Surrogate-model predictions

| crystal | symmetry | system | theory | remark | result |
|---|---|---|---|---|---|
| corundum Al2O3 | R-3c, #167 | interstitial Nb diffusion, q = +1 | ML-estimated r2SCAN meta-GGA | - | migration barrier 2.9 eV |
| zinc-blende InP | F-43m, #216 | interstitial Au diffusion, q = -1 | surrogate HSE06 hybrid DFT | - | migration barrier 0.79 eV |
| monoclinic HfO2 | - | N in an interstitial position next to an O vacancy (N_i–V_O) | ML-estimated HSE06 hybrid DFT | shallow levels aren't counted | transition level below conduction band (+4/+3) 4.4 eV |
| 2H-WS2 | P63/mmc, #194 | S vacancy next to Ti substituting for W (V_S–Ti_W) | ML-predicted HSE06 hybrid DFT | - | binding energy (positive if they attract) (between neutral defects) 0.36 eV |
| zinc-blende CdTe | F-43m | Ba on Cd's site next to Hf on Cd's site | ML-estimated HSE06 hybrid DFT | - | binding energy (positive if they attract) (Ba_Cd(0) + Hf_Cd(+2) → Ba_Cd–Hf_Cd(+2)) 0.08 eV |
| rutile GeO2 | P42/mnm | S on O's site next to interstitial Cl | ML-predicted HSE06 hybrid DFT | shallow levels aren't counted | transition level above valence band (+5/+3) 0.23 eV |
| CuAu-type InGaAs2 | - | Fe substituting for Ga next to C substituting for As (Fe_Ga–C_As), ordered alloy phase | ML-estimated HSE06 hybrid DFT | - | binding energy (positive if they attract) (C_As(-1) + Fe_Ga(0) + h⁺ → C_As–Fe_Ga(0)) 0.11 eV |
| diamond cubic Si | - | substitutional Te next to substitutional Sr (Te_Si–Sr_Si) | estimated HSE06 hybrid DFT | shallow levels aren't counted | transition level above valence band (+2/+1) 0.29 eV |
| hafnium zirconium oxide HfZrO4 | Pc, #7 | Sc substituting for Hf next to B substituting for Zr (Sc_Hf–B_Zr), ordered alloy phase | ML-estimated HSE06 hybrid DFT | shallow levels aren't counted | transition level above valence band (+1/0) 0.69 eV |
| low quartz (SiO2) | - | Li substituting for Si next to B substituting for Si (Li_Si–B_Si) | surrogate HSE06 hybrid DFT | - | binding energy (positive if they attract) (B_Si(-1) + Li_Si(0) → B_Si–Li_Si(-1)) 1.86 eV |
| monoclinic ZrO2 | P21/c, #14 | Cu in an interstitial position next to La substituting for Zr (Cu_i–La_Zr) | ML-estimated HSE06 hybrid DFT | shallow levels aren't counted | transition level above valence band (+1/0) 2.54 eV |
| anatase TiO2 | - | Zr substituting for Ti next to Te substituting for O (Zr_Ti–Te_O) | ML-predicted HSE06 hybrid DFT | - | binding energy (positive if they attract) (Te_O(+6) + Zr_Ti(0) → Te_O–Zr_Ti(+6)) 0.01 eV |
| wurtzite BeO | P63mc, #186 | Co in an interstitial position next to F substituting for O (Co_i–F_O) | ML-HSE06 hybrid DFT | - | binding energy (positive if they attract) (F_O(+1) + Co_i(-1) → F_O–Co_i(0)) 2.48 eV |
| β-Ga2O3 | - | K in an interstitial position next to F substituting for O (K_i–F_O) | estimated HSE06 hybrid DFT | - | binding energy (positive if they attract) (Fermi level at mid-gap) -0.36 eV |
| β-Si3N4 | P63/m, #176 | H in an interstitial position next to Be substituting for Si (H_i–Be_Si) | ML-estimated HSE06 hybrid DFT | shallow levels aren't counted | transition level above valence band (0/-1) 0.49 eV |
| indium gallium zinc oxide InGaZnO4 | P2/m, #10 | Sb substituting for Zn next to Ag substituting for In (Sb_Zn–Ag_In), ordered alloy phase | surrogate HSE06 hybrid DFT | - | binding energy (positive if they attract) (Ag_In(-2) + Sb_Zn(+2) → Ag_In–Sb_Zn(0)) 1.33 eV |